Ti3AuC [No. 221] by ML-r2SCAN => shear elastic modulus 122 GPa
β-Al0.25In0.5Ga1.25O3/β-Al1.5In0.5O3 on β-Ga2O3(001) by an ML model of a dielectric-dependent hybrid+SOC (remark: this method failed a lab check) => conduction band step from β-Al0.25In0.5Ga1.25O3 to β-Al1.5In0.5O3 0.99 eV
amorphous Al0.8La0.2O1.5/ML MoSe2 interface by ML-r2SCAN with hybrid band edges (remark: a learned potential made the glass; this method failed a lab check) => conduction band offset (CBO, Al0.8La0.2O1.5 minus MoSe2) 2.33 eV
ScAs3S6 [R3], S vacancy, in the growth that favours it most by ML-r2SCAN+rVV10 with HSE06 band edges (remark: further charges may be stable) => midgap formation energy 1.29 eV
ML ZrS2 contacted by Sb (0001) by ML-r2SCAN+rVV10 with HSE06 band edges (remark: this method failed a lab check) => Schottky barrier to the conduction band 0.25 eV
orthorhombic Sc2Mo3O12, Cl(i) by an ML model of the study of a defect (r2SCAN, against HSE06's band edges) (remark: further charges may be stable) => defect formation enthalpy at mid-gap EF under the growth conditions most favourable to the defect 2.02 eV
amorphous Ga0.62Ge0.29B0.09Ox by ML-r2SCAN+rVV10 (remark: a learned potential made the glass) => E-modulus 90 GPa
AlTiO3 (1 0 0) surface [No. 62] by ML-RPBE => Ead of O using RPBE -1.89 eV
BeSnAsP [No. 24], temperature: 300 by ML-r2SCAN => κL (avg., isotopically pure, 300 K, r2SCAN-BTE) 27.8 W/m-K
La4ScP7 (0 0 1) surface [No. 8] by ML-r2SCAN => r2SCAN Ead(H2O) -0.72 eV
ThBeSi [No. 194] by ML-r2SCAN, quasi-harmonic to first order => r2SCAN-calculated average linear thermal expansivity at T = 300 K 7.7 ppm/K
Cu3TaTe4 (100) [P-43m]/InGaAs2 (100) [P-4m2] [zincblende (110)] heterojunction by ML-r2SCAN+rVV10 with HSE06 band edges => valence band step from InGaAs2 to Cu3TaTe4 -0.15 eV
MgS0.5625Te0.4375/Zn0.4375Cd0.5625Se heterojunction on InP(110) by ML-HSE06+SOC (remark: this method failed a lab check) => valence band step from Zn0.4375Cd0.5625Se to MgS0.5625Te0.4375 0.02 eV
double-layer Nb2AgF12 by ML-r2SCAN+rVV10 (remark: this method failed a lab check) => work of adhesion 0.255 J/m^2
6H-SiC (000-1) with a Nb5Si3 overlayer by ML-r2SCAN with HSE06 band edges (remark: this method failed a lab check) => Schottky barrier to the conduction band 1.21 eV
MnTi(PO4)2 [No. 146] by ML-r2SCAN+U and HSE06 => high-frequency dielectric constant 3.30